Surrogate-model predictions

Crystal, Theory, Remark, Result
Pm-3m PdCu3(100) on Fm-3m RbCl(100), surrogate r²SCAN+rVV10, this method failed a lab check: work of separation, interface separation energy 0.44 J/m^2
film of H-phase Ti₂AlN(0001) on CsCl-type HoRh(110), surrogate r²SCAN+rVV10, -, interface separation energy 3.67 J/m^2
film of rhombohedral calcium cyanamide (011̄2) on rhombohedral lanthanum aluminate (112̄0), surrogate r²SCAN+rVV10, -, interface separation energy 1.06 J/m^2
film of cubic Ni₃Ge(110) on rhombohedral rhodium trifluoride (011̄2), surrogate r²SCAN+rVV10, this method failed a lab check: work of separation, interface separation energy 2.13 J/m^2
film of tetragonal potassium tetrachloroplatinate (001) on cubic rubidium hexachlorotellurate (100), surrogate r²SCAN+rVV10, -, interface separation energy 0.49 J/m^2
C2/m Hf2Te(001) on Pm-3m TiIr3(110), surrogate r²SCAN+rVV10, -, interface separation energy 3.2 J/m^2
film of body-centered cubic niobium(110) on CrVO4-type indium vanadate (010), surrogate r²SCAN+rVV10, this method failed a lab check: work of separation, interface separation energy 2.91 J/m^2
Pm-3n Mo3Si(111) on Pnma Ca2GeO4(101), surrogate r²SCAN+rVV10, this method failed a lab check: work of separation, interface separation energy 1.63 J/m^2
film of orthorhombic yttrium monosilicide (010) on face-centered cubic aluminum(111), surrogate r²SCAN+rVV10, -, interface separation energy 1.84 J/m^2
film of full-Heusler Co₂FeAl(110) on orthorhombic gold(III) oxide (110), surrogate r²SCAN+rVV10, this method failed a lab check: work of separation, interface separation energy 4.18 J/m^2
I4/m Hf5Te4(110) on Fd-3m LaNi2(100), surrogate r²SCAN+rVV10, -, interface separation energy 1.94 J/m^2
Pm-3m Cu3Au(100) on Cmcm ZrGe2(001), surrogate r²SCAN+rVV10, -, interface separation energy 2.71 J/m^2
P-3m1 SnSe2(0001) on R-3m Bi2Te2Se(0001), surrogate r²SCAN+rVV10, -, interface separation energy 0.23 J/m^2
film of hexagonal yttrium diboride (112̄0) on cubic Co₂MnSi(110), surrogate r²SCAN+rVV10, -, interface separation energy 3.21 J/m^2
film of orthorhombic calcium orthostannate (010) on rhombohedral AgScO₂(0001), surrogate r²SCAN+rVV10, -, interface separation energy 2.22 J/m^2
P21/c LaTaO4(100) on P-3m1 Sm2O2S(01-11), surrogate r²SCAN+rVV10, -, interface separation energy 1.21 J/m^2
strontium(001) in contact with TiO2-terminated cubic perovskite-type strontium titanate (001), surrogate r²SCAN+rVV10, this method failed a lab check: a work of adhesion's change between two substrates, work of interfacial separation per unit area 1.94 J/m^2
F-43m LiZnN(110) on R-3c Ga2O3(01-12), surrogate r²SCAN+rVV10, -, interface separation energy 2.09 J/m^2
Fm-3m Ag(100) on I4/mmm NbGa3(112), surrogate r²SCAN+rVV10, -, interface separation energy 2.09 J/m^2
film of tetragonal Ta₄N₅(100) on orthorhombic Ag₂GeS₃(100), surrogate r²SCAN+rVV10, this method failed a lab check: work of separation, interface separation energy 1.87 J/m^2
Pm-3n Nb3Au(100) on P-62m TaN(10-11), surrogate r²SCAN+rVV10, -, interface separation energy 3.95 J/m^2
Ag(111) on BaO-ended BaTiO3(001) (cubic perovskite structure), surrogate r²SCAN+rVV10, this method failed a lab check: a work of adhesion's change between two substrates, work of interfacial separation per unit area 0.61 J/m^2
film of fcc copper(110) on matlockite-type lead fluorobromide (001), surrogate r²SCAN+rVV10, this method failed a lab check: work of separation, interface separation energy 0.5 J/m^2
P21/m ZrTe3(001) on Pmmn Cu3Sn(021), surrogate r²SCAN+rVV10, -, interface separation energy 0.73 J/m^2